Estimated by a model fitted to DFT

Q: What does estimated r2SCAN+rVV10 give for I4/mcm W5Si3(101) on Cmc21 Zn2PN3(100) (remark: this method failed a lab check: work of separation)?
A: The ideal work of separation is 2.19 J/m2.

Q: What does estimated r2SCAN+rVV10 give for hexagonal Nd(0001) deposited on cubic ScPt3(111)?
A: The ideal work of separation is 3.45 J/m2.

Task: estimate the estimated r2SCAN+rVV10 result for orthorhombic V6Si5(010) deposited on orthorhombic RuB2(001).
Answer: ideal work of separation 3.86 J/m2

Task: estimate the estimated r2SCAN+rVV10 result for TaN(10-10) [P-6m2] deposited on rock-salt TbTe(100).
Answer: ideal work of separation 1.31 J/m2

Task: estimate the estimated r2SCAN+rVV10 result for half-Heusler LiAlSi(100) deposited on tetragonal Cu2CdSiTe4(001).
Answer: ideal work of separation 1.56 J/m2

Task: estimate the estimated r2SCAN+rVV10 result for tetragonal NaMgAs(101) deposited on hexagonal CuScO2(10-10).
Answer: ideal work of separation 0.76 J/m2

Q: What does estimated r2SCAN+rVV10 give for P6/mmm SrAg5(0001) on I4/mcm Nb5Si3(110)?
A: The ideal work of separation is 2.52 J/m2.

Task: estimate the estimated r2SCAN+rVV10 result for Be(0001) on ZrSiO4(100) (zircon structure) (remark: this method failed a lab check: a work of adhesion's change between two substrates).
Answer: ideal work of separation 0.82 J/m2

Task: estimate the estimated r2SCAN+rVV10 result for tetragonal CoSn2(100) deposited on orthorhombic W2C(010).
Answer: ideal work of separation 2.82 J/m2

Task: estimate the estimated r2SCAN+rVV10 result for cubic SrMg(110) deposited on β-Mo2N(001).
Answer: ideal work of separation 2.09 J/m2

Task: estimate the estimated r2SCAN+rVV10 result for orthorhombic BaI2(001) deposited on orthorhombic Na2PtO2(011).
Answer: ideal work of separation 0.4 J/m2

Q: What does estimated r2SCAN+rVV10 give for orthorhombic BaZnF4(010) deposited on rhombohedral RbLuO2(0001)?
A: The ideal work of separation is 0.3 J/m2.